These calculated values have been blurred a little, so none is exact

Calculations on Zn migration by the vacancy mechanism in La2O3 (P-3m1) (hexagonal, on La's site, paired with a vacancy of La, charge -4) with approximate r2SCAN (remark: The guest and the vacancy have formal charges of one sign, so they may repel, and be kept together only by the definition) yield an Em in the (0 0 1) plane of 1.53 eV.

With approximate r2SCAN, we obtain for As_i diffusion in indium(III) oxide (Ia-3) (bixbyite, +3 charge state) a 3D migration barrier of 1.98 eV.

Calculations on interstitial vanadium diffusion in lithium tantalate (R3c) (rhombohedral, +5 charge state) with approximate HSE06 (remark: The lowest form's or the saddle's largest moves, in the smaller cell and then in HSE06, add up to over 0.8 Å, so HSE06's value is less sure) yield a 3D migration barrier of 3.5 eV.

With approximate r2SCAN, we obtain for Cu-vacancy-assisted migration of Cu-site Pt in copper a 3D migration barrier of 0.38 eV.

Calculations on C migration by the interstitial mechanism in ZnO (P63mc) (wurtzite, charge +2) with approximate r2SCAN yield an Em in the (0 0 1) plane of 1.05 eV.

Calculations on Al_i diffusion in silicon nitride (P6_3/m) (β-phase, +1 charge state) with approximate r2SCAN yield an Em along [0 0 1] of 0.57 eV.

With approximate HSE06, we obtain for Pd_i diffusion in LAO (R-3c) (rhombohedral, +2 charge state) a 3D migration barrier of 3.48 eV.

Calculations on Al_i diffusion in gallium(III) phosphide (+1 charge state) with approximate r2SCAN yield a 3D migration barrier of 1.3 eV.

With approximate HSE06, we obtain for Fe migration by the interstitial mechanism in HfZrO4 (Pc) (ordered ferroelectric, charge 0, unpaired electrons: 2) an Em along [1 0 0] of 1.8 eV.

With approximate HSE06, we obtain for C_i diffusion in hafnium orthosilicate (I4_1/amd) (zircon-type, -2 charge state) an Em along [1 0 0] of 1.42 eV.

With approximate HSE06, we obtain for As-vacancy-assisted migration of As-site P in aluminum arsenide (+1 charge state) (remark: The lowest form's or the saddle's largest moves, in the smaller cell and then in HSE06, add up to over 0.8 Å, so HSE06's value is less sure) a 3D migration barrier of 2.27 eV.

With approximate HSE06, we obtain for Cl migration by the interstitial mechanism in TiO2 (P42/mnm) (rutile, charge -1) (remark: r2SCAN's barrier changed by +0.42 eV from the smaller supercell to the larger, so it may not be converged in the cell's size; In r2SCAN another form that isn't compact lies up to 0.5 eV below the one that the barrier counts from) a 3D migration barrier of 1.36 eV.